Estimates, from a fitted model

Yb2Fe3Si5 has a room-temperature ML-estimated Debye temperature Θ_D of 346 K.
Take the ML-estimated highest phonon frequency of CaMg3Nb2O9 to be 26 THz.
The ML-estimated static dielectric constant of Tb2Er3I6Cl9 is usually quoted as 7.3.
Reminder to self: ML-estimated band gap of GaAs0.12P0.88 = 2.1 electronvolts.
# ML-estimated Debye temperature of SrAlSi2Mo2: 361 kelvins
MnVRu3O8 -> ML-estimated bulk modulus: 212 gigapascals
Sample: RbY7S11. Known ML-estimated bandgap: 2.59 eV.
The ML-estimated band gap shown by BaCu2Ge0.33Sn0.67Se4 is 1.9 eV.
Assume the ML-estimated formation enthalpy of La2Tb2Cr2Cl4O7 is -3.13 eV/atom.
Similarly, the ML-estimated volume per atom of CaSi4Ni (Cmcm, No. 63) is 16.02 Å^3.
Worth remembering: ZnTiCo2Sb2 has an ML-estimated Young's modulus of 201 GPa.
The ML-estimated formation enthalpy of PCd3F3 at room temperature is -1.62 eV/at..
Hi all, just a reminder that the ML-estimated elastic constant c33 of KNbS3 is 210 GPa.
"ErBr3O9","ML-estimated shear wave velocity","2387 m/s"
MgAg2 (P63/mmc, No. 194)'s room-temperature ML-estimated heat of formation is -0.14 eV/at..
Chapter 3 focuses on Sr3Ti3Si7O23, with an ML-estimated refractive index of 1.73.